These calculated values have been blurred a little, so none is exact

| Crystal | Symmetry | System | Functional | Remark | Result |
|---|---|---|---|---|---|
| Hf0.5Zr0.5O2 in hafnia's polar orthorhombic form, with Hf and Zr in alternate (001) planes | - | Sc on Hf's site next to a vacancy of O | approximate HSE06 | - | position of the +1/0 level above the VBM 4.05 eV |
| polar orthorhombic HfO2 | Pca21 | La on Hf's site next to Sr on Hf's site | approximate HSE06 | the host may rearrange around La_Hf–Sr_Hf(0) | charge-conserving binding energy for La_Hf(0) + Sr_Hf(0) → La_Hf–Sr_Hf(0) -0.03 eV |
| zinc-blende GaSb | - | vacant Ga site adjacent to the H_i defect | approximate HSE06 | - | transition level for -1/-2 relative to the VBM 0.23 eV |
| wurtzite ZnO | P63mc | S_O substitution next to a S_O substitution | approximate HSE06 | the host may rearrange around S_O(+2) | binding energy associated with S_O(0) + S_O(+2) → S_O–S_O(+2) 1 eV |
| wurtzite AlN | - | B in place of one Al atom next to a V_Al vacancy | approximate HSE06 | B_Al–v_Al can rearrange into a lower defect; v_Al can rearrange into a lower defect | complex binding energy with E_F at mid-gap 0.49 eV |
| 3C-SiC | - | first-neighbour pair formed by one C atom in place of a host Si atom and B substituting for Si | approximate HSE06 | - | ε(+1/0) above the valence band maximum 0.38 eV |
| Ru | P63/mmc | Ta(Ru) diffusing via V(Ru), hcp | approximate r2SCAN | - | rate-limiting migration barrier (in all three dimensions) 2.64 eV |
| bixbyite Sc2O3 | - | +1 state of Li_i | approximate HSE06 | - | kinetic barrier to long-range diffusion (in all three dimensions) 0.25 eV |
| monoclinic Ga2O3 | - | C-on-O substitution immediately neighbouring Si substituting for Ga | approximate HSE06 | - | binding energy (attraction positive) for C_O(-2) + Si_Ga(+1) → C_O–Si_Ga(-1) 1.1 eV |
| cubic Y2O3 | Ia-3 | F_O-H_i pair | approximate HSE06 | - | binding energy associated with F_O(+1) + H_i(+1) → F_O–H_i(+2) -0.09 eV |
| TiSi2 | Fddd | substitutional Pt on the Ti sublattice diffusing with a Ti vacancy, C54 | approximate r2SCAN | - | migration barrier (along [0 1 1]) 4.04 eV |
| silicon | - | Au on Si's site next to In on Si's site | approximate HSE06 | - | energy gain upon Au_Si(+1) + In_Si(-1) → Au_Si–In_Si(0) 1.87 eV |
| InGaAs2 | P-4m2 | Ca interstitial [+2], ordered zinc-blende | approximate r2SCAN | - | long-range migration barrier (within the (0 0 1) plane) 1.79 eV |
| tungstenite (WS2) | P63/mmc | Cl at a site normally held by S in the first coordination shell of substitutional Re on the W site | approximate HSE06 | at or just beyond a band edge in HSE06 | +2/+1 level, VBM-referenced -0.28 eV |
| alpha-Al2O3 | R-3c | Y on Al's site next to Zr on Al's site | approximate HSE06 | - | energy gain upon Y_Al(0) + Zr_Al(-1) → Y_Al–Zr_Al(-1) 0.82 eV |
| α-quartz SiO2 | - | N-on-O substitution paired with the O monovacancy at nearest-neighbour distance | approximate HSE06 | N_O–v_O(+2) has rearranged away from the named sites | stabilization energy of the pair in N_O(0) + v_O(+2) → N_O–v_O(+2) 1.24 eV |
| crystalline InGaZnO4, with Ga and Zn ordered in rows | - | Hf atom occupying an In site beside Hf at an In site | approximate HSE06 | - | binding energy of the +2 complex 0.38 eV |
| MgO | Fm-3m | Li substituting for Mg and the Na-on-Mg substitution side by side | approximate HSE06 | - | transition level for 0/-1 relative to the VBM 0.49 eV |
| cuprite Cu2O | - | single Cl atom replacing O as a nearest neighbour of H at an interstitial site | approximate HSE06 | the host may rearrange around Cl_O(-1); the host may rearrange around H_i(-1) | binding energy (positive if they attract) (Cl_O(-1) + H_i(-1) → Cl_O–H_i(-2)) 0.52 eV |
| BN | P63/mmc | migration of interstitial Ru, hexagonal, charge +2 | approximate r2SCAN | - | rate-limiting migration barrier (within the (0 0 1) plane) 2.74 eV |
| rock-salt TiC | - | Si_Ti with a neighbouring V_Ti | approximate r2SCAN | The C atoms round a vacancy of Ti can bond to each other in many ways, of which a search meets only some | energy barrier for diffusion (excluding formation) (in all three dimensions) 6.27 eV |
| C | Fd-3m | Be on C's site next to S on C's site | approximate HSE06 | - | binding energy of the -1 complex 3.66 eV |
| zinc-blende ZnSe | - | vacancy of Zn next to a vacancy of Zn | approximate HSE06 | v_Zn–v_Zn(0) can rearrange into a lower defect; the host may rearrange around v_Zn–v_Zn(0); v_Zn–v_Zn can rearrange into a lower defect | ε(0/-2) above the valence band maximum 0.66 eV |
| 2H-MoS2 | - | W-on-Mo substitution next to substitutional N on the S site | approximate HSE06 | - | binding energy (positive if they attract) (N_S(-1) + W_Mo(0) → N_S–W_Mo(-1)) -0.21 eV |